## Ir (110)/PdS$_{2}$ monolayer contact
ML-r²SCAN+rVV10 results
work of separation without relaxation: 2.7 J/m²

## monolayer BiOCl on Pb(100)
ML-r²SCAN+rVV10 results
work of separation without relaxation: 0.3 J/m²

## Ti (0001)/antimonene monolayer contact
ML-r²SCAN+rVV10 results
work of separation without relaxation: 2.2 J/m²

## Ru (10-11)/WSSe monolayer (S side down) contact
ML-r²SCAN+rVV10 results
work of separation without relaxation: 1.6 J/m²

## Ir (110)/MoSSe monolayer (S side down) contact
ML-r²SCAN+rVV10 results
work of separation without relaxation: 1.9 J/m²

## MoSi$_{2}$ (110)/MoSSe monolayer (S side down) contact
ML-r²SCAN+rVV10 results
work of separation without relaxation: 1.0 J/m²

## Cd (10-10)/SnS$_{2}$ monolayer contact
ML-r²SCAN+rVV10 results
work of separation without relaxation: 0.5 J/m²

## Al (100)/GeS monolayer contact
ML-r²SCAN+rVV10 results
work of separation without relaxation: 0.6 J/m²